Estimates, from a fitted model

# ML-estimated Debye temperature [kelvin]; ML-estimated volume per atom [Å³]; ML-estimated thermal conductivity κ [W/(m K)]; ML-estimated highest zone-centre phonon frequency [cm⁻¹]
calcium palladium antimonide Ca2PdSb3 231, 25.9, 12.7, 200
intermetallic Ho2Ni2Cu 237, 17.79, 19.8, 227
DyCd2Au2 178, 20.9, 32.4, 168
NbBe3 737, 10.53, 51, 694
lutetium platinum arsenide LuPtAs 240, 19.37, 3.89, 191
mercury zinc sulfide Hg0.3Zn0.7S 259, 21.2, 1.78, 347
intermetallic LaNi10Mo2 376, 12.96, 17.0, 305
intermetallic Fe2Bi0.25In0.75 271, 15.14, 8.2, 268